Ti6CuSe2 (P-62m), (11-21) surface / an ML model of the study of adsorption in HSE06+D4 (starting from r2SCAN's structures) / adsorption energy of H by HSE06+D4 -1.51 eV
Ti3SnC2 (P63/mmc), (10-10) surface / ML-DFT-r2SCAN / adsorption energy of CO by r2SCAN -1.38 eV
FePtB (R-3m), (10-11) surface / ML-RPBE / adsorption energy of H by RPBE -0.31 eV
ScPd2Ge(110) surface (Pnma, no. 62) / ML-RPBE / adsorption energy of H by RPBE -0.44 eV
V4Cr3Pt(112) surface (P4/mmm, no. 123) / an ML model of the study of adsorption in HSE06 (starting from r2SCAN's structures) / adsorption energy of O by HSE06 -2.52 eV
MnBi2AsPd2(101) surface (Pm, no. 6) / ML-RPBE / adsorption energy of C by RPBE 3.82 eV
Y2Rh2Al(001) surface (Immm, no. 71) / an ML model of the study of adsorption in HSE06 (starting from r2SCAN's structures) / adsorption energy of CO by HSE06 -1.70 eV
Rh2TiGe(110) surface (Fm-3m, no. 225) / ML-RPBE / adsorption energy of H by RPBE -0.41 eV
GeRhSe(100) surface (P2_1, no. 4) / an ML model of the study of adsorption in HSE06 (starting from r2SCAN's structures) / adsorption energy of H by HSE06 -0.28 eV
LaNi2Ge2(101) surface (I4/mmm, no. 139) / ML-RPBE / adsorption energy of S by RPBE -1.84 eV
LaAu(01-12) surface (R-3m, no. 166) / an ML model of the study of adsorption in HSE06+D4 (starting from r2SCAN+rVV10's structures) / adsorption energy of S by HSE06+D4 -3.17 eV
LaIr2Al10 (Cmcm), (101) surface / ML-RPBE / adsorption energy of H by RPBE -0.43 eV